{"formula": "ordered In0.25Ga0.75Rh", "sg": "No. 166", "xc": "ML-DFT (r2SCAN)", "E_f [eV per atom]": -0.6}
{"formula": "Zr2TiSnN", "sg": "No. 123", "xc": "ML-DFT (r2SCAN)", "E_f [eV per atom]": -1.0}
{"formula": "LiBSe2O8", "sg": "P-4", "xc": "ML-DFT (r2SCAN)", "E_f [eV per atom]": -1.2}
{"formula": "Hf2AsTe2", "sg": "R-3m", "xc": "ML-DFT (PBEsol)", "E_f [eV per atom]": -0.9}
{"formula": "Cs2CeY2Hf2O10", "sg": "No. 139", "xc": "ML-DFT (r2SCAN)", "E_f [eV per atom]": -3.4}
{"formula": "CaErH3Cl2", "sg": "No. 115", "xc": "ML-DFT (PBEsol)", "E_f [eV per atom]": -1.4}
{"formula": "Sr2Au5Al5", "sg": "Amm2", "xc": "ML-DFT (r2SCAN)", "E_f [eV per atom]": -0.6}
{"formula": "Ir3Cu5", "sg": "No. 85", "xc": "ML-DFT (r2SCAN)", "E_f [eV per atom]": 0.1}
{"formula": "Hf4Ag3Bi", "sg": "I4/mmm", "xc": "ML-DFT (r2SCAN)", "E_f [eV per atom]": 0.0}
{"formula": "La2AgC", "sg": "No. 63", "xc": "ML-DFT (r2SCAN)", "E_f [eV per atom]": -0.2}
{"formula": "ZnIn2Se2S2", "sg": "No. 1", "xc": "ML-r2SCAN+rVV10", "E_f [eV per atom]": -0.8}
{"formula": "YLiAs14Te24", "sg": "No. 8", "xc": "ML-r2SCAN+rVV10", "E_f [eV per atom]": -0.1}